Estimates for ideal, clean interfaces

orthorhombic Ir2Si(001) grown on orthorhombic InGaN2(100) [wurtzite (11-20)] by surrogate r2SCAN+rVV10 (remark: this method failed a lab check: work of separation) → work of separation 2.49 J/m²
hexagonal TaGe2(0001) grown on rhombohedral BaSnF6(11-20) by surrogate r2SCAN+rVV10 (remark: this method failed a lab check: work of separation) → work of separation 0.89 J/m²